Estimates for ideal, clean interfaces

crystal & method & work of separation (WoS) [J/m²] \\
\hline
tetragonal HfO$_2$ (001) covered by orthorhombic BiVO$_4$ (010) & ML-predicted r2SCAN+rVV10 & 1.5 \\